Estimates, from a fitted model

For each compound: ML-estimated band gap [eV]; ML-estimated characteristic Debye temperature [K]; ML-estimated Young modulus [GPa]; ML-estimated linear expansion coefficient [10⁻⁶/K]
Sr0.02Ba0.98BiClO2: 3.64 200 52 17.3
MnCuSe: 1.53 240 65 16.1
Ba3.61Sm0.39Bi3: 0.18 140 40.5 17.4
Sn6MnZr3Rb2S17: 1.45 220 43.9 12.8
Ti2SN1.97C0.03: 1.56 610 221 9.7
Mg0.94Ca0.06S: 5.04 520 120 16.0
BaGa2TiSe6: 1.56 210 51 12.2
K0.2425Na0.7275Se2: 1.83 180 23.2 28.8
BiRb3Br6: 2.84 120 15.5 35.4
Ni0.88Cr0.12WO4 (space group P2/c): 2.78 440 189 8.7
AlMo4Se8: 0.57 290 105 8.8
TiSe1.3S0.7: 0.28 250 59 17.1
AgDy0.2Bi1.8I7: 1.66 110 18.6 27.4
Ge0.93Si0.07O2: 5.04 420 93 7.9
In5KS6: 2.22 210 43.8 17.3
Ba4Mn2O9Zn: 1.99 360 129 12.5
H6Pt0.3Mn0.7I6O20: 2.15 260 41.6 22.6
GaCuCd2Te4: 1.24 190 49.7 8.1
AlCuSe1.9S0.1: 2.70 280 78 8.5
TlCs3I6: 2.59 89 11.5 40.6
BiMnLi: 0.35 200 53 18.7
Tl1.2Te3GeCu0.8: 0.30 150 33.7 16.1
In8S4.8Te10.2: 1.25 170 35.5 13.6
Rb2H15VO11: 4.18 300 23.2 27.5